Approximate values from a learned model for possibly hypothetical materials (not calculations).

silicon disulfide (SiS2) (Fdd2), Cu atom occupying a Si lattice site by ML-hybrid DFT (HSE06) (remark: further charges may be stable) -> (0/1-) defect level above the top of the valence band 1.2 eV
Lu2MnSn2 (P4/mbm), (201) surface by an ML model of the study of adsorption in HSE06+D4 (starting from r²SCAN's structures) -> ΔE_S* (HSE06+D4) -3.0 eV